A fitted model's guesses (not simulated directly)

## CdNaO<sub>4</sub>V (space group Cmcm)
ML-r2SCAN with spin–orbit coupling results
E<sub>g</sub> (r2SCAN+SOC): 3.42 eV

## Ca4Ta2O9 (space group P63/m)
ML-r2SCAN with spin–orbit coupling results
E<sub>g</sub> (r2SCAN+SOC): 5.07 eV